## aluminum(111)/tungsten dioxide (111) interface
ML-r2SCAN+rVV10 results
remark: this method failed a lab check
Young–Dupré contact angle: 50 °

## Sc2PdMo (P4/mmm, #123)
ML-r2SCAN results
imaginary part of the dielectric function at 633 nm: 17.0